Estimates from a network trained on simulations for real and hypothetical materials:

compound  theory  n-SBH [eV]
sodium(110) in contact with lithium gallate (010)  ML-r2SCAN+rVV10 with HSE06 band edges  0.81
Fe(110) on K-ended KMgF3(001) (cubic perovskite structure)  ML-r2SCAN+rVV10 with HSE06 band edges  4.22
sodium(110) in contact with zinc fluoride (110)  ML-r2SCAN+rVV10 with HSE06 band edges  0.37
titanium nitride (001) in contact with boron arsenide (110)  ML-r2SCAN+rVV10 with HSE06 band edges  1.31
titanium nitride (001) in contact with scandium disilicate (111)  ML-r2SCAN+rVV10 with HSE06 band edges  1.38
magnesium(0001) in contact with Al₂SiO₅(101)  ML-r2SCAN+rVV10 with HSE06 band edges  1.95
CuZn(110) in contact with Zr-ended calcium zirconate (010)  ML-r2SCAN+rVV10 with HSE06 band edges  2.27
sodium(110) in contact with lanthanum phosphate (001)  ML-r2SCAN+rVV10 with HSE06 band edges  1.73
copper(001) in contact with calcium oxide (110)  ML-r2SCAN+rVV10 with HSE06 band edges  2.16
Ta(110) on BaO(001) (rock salt structure)  ML-r2SCAN+rVV10 with HSE06 band edges  -0.15
titanium nitride (001) in contact with indium tantalate (−111)  ML-r2SCAN+rVV10 with HSE06 band edges  1.45
copper(001) in contact with calcium titanate (100)  ML-r2SCAN+rVV10 with HSE06 band edges  0.18
CuPd(110) in contact with cuprous oxide (111)  ML-r2SCAN+rVV10 with HSE06 band edges  1.08
Pd(111) on MgTiO3(0001) (ilmenite structure)  ML-r2SCAN+rVV10 with HSE06 band edges  2.81
iridium(001) in contact with lead fluoride (110)  ML-r2SCAN+rVV10 with HSE06 band edges  2.92
CuAu(101) on Si3N4(0001) (α-silicon nitride structure)  ML-r2SCAN+rVV10 with HSE06 band edges  4.20